Surrogate-model predictions for possibly hypothetical materials.

We ran ML-r2SCAN+rVV10 on tetragonal zinc thiogallate (100) covered by β′-TaRu(101) (remark: this method failed a lab check) and found that its work of separation W_sep is 2.04 J/m².
We ran ML-r²SCAN on K₂Br₂O₆ (P6₃mc, #186) and found that its static εr is 6.17.
We ran ML-r²SCAN on the (010) face of Na₂RhAs₂ (Cmcm, #63) and found that its surface energy per unit area is 0.32 J/m².
When Sn₃Ti on a-ZrO₂ is calculated with ML-r²SCAN (remark: a learned potential made the glass), the work of separation W_sep without relaxation is 1.13 J/m².
We ran ML-HSE06 with spin–orbit coupling on the GaAs₁₋ₓSbₓ (x = 0.5625)–Hg₀.₃₇₅Mg₀.₆₂₅Se₀.₃₁₂₅Te₀.₆₈₇₅ heterointerface, pseudomorphic on Zn₀.₃₇₅Cd₀.₆₂₅Se(001) (remark: this method failed a lab check) and found that its valence band offset of GaAs₀.₄₃₇₅Sb₀.₅₆₂₅ with respect to Hg₀.₃₇₅Mg₀.₆₂₅Se₀.₃₁₂₅Te₀.₆₈₇₅ is 0.61 eV.
We ran ML-RPBE on the (110) face of Ho₃BiO₃ (C2/m, #12) and found that its E_ads(N) from RPBE is -0.03 eV.
We ran ML-HSE06 with spin–orbit coupling on the In₀.₈₇₅Al₀.₀₆₂₅Ga₀.₀₆₂₅P–zinc telluride heterointerface, pseudomorphic on GaSb(001) (remark: this method failed a lab check) and found that its conduction band offset of ZnTe with respect to In₀.₈₇₅Al₀.₀₆₂₅Ga₀.₀₆₂₅P is 1.05 eV.
When Th₃TlCu₄P₃Se₃ (R3̄m, #166) is calculated with ML-r²SCAN, the shear modulus is 29.1 GPa.
When melt-quenched amorphous Mg₀.₆Sn₀.₄O₁.₄ is calculated with ML-r2SCAN+rVV10 (remark: a learned potential made the glass), the material density is 4.92 g cm⁻³.
When a Ni atom occupying a Se lattice site (Ni_Se) in ordered ZnTe₀.₅Se₀.₅ (P4̄m2, #115) is calculated with ML-HSE (remark: further charges may be stable), the ε(-/0) − Ev is 0.99 eV.
When melt-quenched amorphous As₁₉S₄₄Sb₂₅Se₁₂ is calculated with ML-HSE (remark: a learned potential made the glass), the estimated Eg (without band tails) is 2.21 eV.
When Ta₂Mn₈Zn₂Ga₃ (P6̄m2, #187) is calculated with ML-r²SCAN, the shear modulus is 67 GPa.
When NaLa₂AgSe₄ (Cc, #9) is calculated with ML-r²SCAN, the effective mass of holes is 1.01 m_0.
When Mg₃Sn₇ (C2/m, #12) is calculated with ML-r²SCAN, the shear modulus is 8.0 GPa.
When BaAg2GeOSe3 (P1) is calculated with ML-r2SCAN+rVV10, the shear modulus is 16.9 GPa.
When Au3Ti on amorphous ZrO2 is calculated with ML-r²SCAN (remark: a learned potential made the glass; this method failed a lab check), the effective work function is 4.13 eV.